Rough figures, taken from calculations and perturbed at random.

Within approximate r2SCAN, the energy of segregation per defect for a (10-13) boundary between ruthenium grains with C inserted in cavity 1 and O in cavity 2 comes to about -0.8 eV.
For a Σ27(115) grain boundary in Rh with Cl in hole 1 and O in hole 3 and Si for its tight atom, the approximate r2SCAN energy of segregation per defect is about -1.34 eV.
Evaluating the energy of segregation per defect for a Σ19(331) CSL boundary in Ir with O solute in interstitial void 1 with approximate r2SCAN (VASP, on a learned potential's structure, cutoff ev: 450, mesh ang: 45) gives -2.07 eV.
Applied to a Σ19(331) grain boundary in Rh with substitutional F at the loose site, approximate HSE06 (Ansatz, on a learned potential's structure, coarse mesh) gives the energy of segregation per defect as about -2.81 eV.
In this work, the energy of segregation per defect for a Σ5(310) boundary in Cu with co-segregated O (interstitial position 1) and S (open substitutional position) at the approximate r2SCAN level is -1.29 eV.
With the approximate r2SCAN functional, the energy of segregation per defect for the P-doped Rh Σ11(113) GB (interstitial site 1) works out to -0.86 eV.
